Surrogate-model predictions

According to ML-r²SCAN+rVV10, body-centered cubic W(110) on BeTe(110) (remark: this method failed a lab check: work of separation) has an interfacial work of separation of 2.2 J/m2.

According to ML-r²SCAN+rVV10, R32 Ni3Se2(10-11) on Pm-3m BaSnO3(110) (remark: this method failed a lab check: work of separation) has an interfacial work of separation of 1 J/m2.

According to ML-r²SCAN+rVV10, Ba(110) on HfGeO4(112) (scheelite structure) (remark: this method failed a lab check: a work of adhesion's change between two substrates) has an interfacial work of separation of 2.4 J/m2.

At the ML-r²SCAN+rVV10 level, YZn(110) on AlF₃(01-12) (remark: this method failed a lab check: work of separation) shows an interfacial work of separation of 0.9 J/m2.

According to ML-r²SCAN+rVV10, Mo₃Al₂C(100) on ErSb(100) has an interfacial work of separation of 2.3 J/m2.

At the ML-r²SCAN+rVV10 level, Ir(111) on YSi(010) (CrB structure) (remark: this method has passed no lab check, and failed one on pairs that react) shows an interfacial work of separation of 3.5 J/m2.

According to ML-r²SCAN+rVV10, Ag(111) on SrCl₂(111) (remark: this method failed a lab check: work of separation) has an interfacial work of separation of 0.4 J/m2.

According to ML-r²SCAN+rVV10, Si(100) on RuS₂(100) has an interfacial work of separation of 1.8 J/m2.

At the ML-r²SCAN+rVV10 level, a Pt₃Sn(111) coating on ZrSi₂(001) (C49 type) (remark: this method has passed no lab check, and failed one on pairs that react) shows an interfacial work of separation of 3.3 J/m2.

According to ML-r²SCAN+rVV10, rock-salt NbN(100) on LaGa₂(0001) has an interfacial work of separation of 1.8 J/m2.

According to ML-r²SCAN+rVV10, TaAs(001) on Co₂Si(001) has an interfacial work of separation of 4.6 J/m2.

At the ML-r²SCAN+rVV10 level, Pb₂OClF(010) on YCuS₂(100) shows an interfacial work of separation of 0.7 J/m2.

According to ML-r²SCAN+rVV10, ZnGa₂O₄(111) on InGa₃N₄(010) [wurtzite (11-20)] has an interfacial work of separation of 2.1 J/m2.

At the ML-r²SCAN+rVV10 level, Pd₂B(101) on SnTe(110) (remark: this method failed a lab check: work of separation) shows an interfacial work of separation of 1.3 J/m2.

At the ML-r²SCAN+rVV10 level, TiS₂(0001) on KLaTe₂(0001) shows an interfacial work of separation of 0.3 J/m2.

At the ML-r²SCAN+rVV10 level, TiSb₂(112) on CuAu₃(111) shows an interfacial work of separation of 1.9 J/m2.

According to ML-r²SCAN+rVV10, P-6m2 WN(10-12) on R-3m NaN3(01-12) (remark: this method failed a lab check: work of separation) has an interfacial work of separation of 2.3 J/m2.

According to ML-r²SCAN+rVV10, AlTi₄N₃(0001) on CsN₃(100) (remark: this method failed a lab check: work of separation) has an interfacial work of separation of 1.2 J/m2.

At the ML-r²SCAN+rVV10 level, Na(110) on SrNbO₃(010) shows an interfacial work of separation of 0.6 J/m2.

According to ML-r²SCAN+rVV10, Ti₂N(110) on YGe(111) has an interfacial work of separation of 2.6 J/m2.

According to ML-r²SCAN+rVV10, FeRh(110) on InAs(110) (remark: this method failed a lab check: work of separation) has an interfacial work of separation of 2 J/m2.

At the ML-r²SCAN+rVV10 level, KCuO₂(010) on CuInS₂(101) shows an interfacial work of separation of 0.2 J/m2.

At the ML-r²SCAN+rVV10 level, Ca(001) on Ta-ended Ta2AlC(0001) (211 MAX structure) (remark: this method has passed no lab check, and failed one on pairs that react) shows an interfacial work of separation of 2.2 J/m2.

At the ML-r²SCAN+rVV10 level, I41md TaP(001) on Pnma PdSi(101) shows an interfacial work of separation of 4 J/m2.

According to ML-r²SCAN+rVV10, DyH₂(111) on TiSi₂(001) [Fddd] has an interfacial work of separation of 2.1 J/m2.

At the ML-r²SCAN+rVV10 level, Ta(110) on Sc₅Ge₃(10-10) shows an interfacial work of separation of 3.9 J/m2.

According to ML-r²SCAN+rVV10, TaMoN(001) on Sr₂TiO₄(001) (remark: this method failed a lab check: work of separation) has an interfacial work of separation of 1 J/m2.

According to ML-r²SCAN+rVV10, cubic C(100) on t-ZrO₂(100) has an interfacial work of separation of 1.5 J/m2.

According to ML-r²SCAN+rVV10, Fm-3m Pd(111) on Pm-3m ScF3(110) (remark: this method failed a lab check: work of separation) has an interfacial work of separation of 0.5 J/m2.

At the ML-r²SCAN+rVV10 level, Pm-3n V3Ge(111) on Fd-3m ScNi2(100) shows an interfacial work of separation of 4 J/m2.

At the ML-r²SCAN+rVV10 level, Ti₃B₄(001) on FeAl₆(100) shows an interfacial work of separation of 3.2 J/m2.

According to ML-r²SCAN+rVV10, Ba₂CaWO₆(110) on Ba₂PdF₆(100) has an interfacial work of separation of 1.3 J/m2.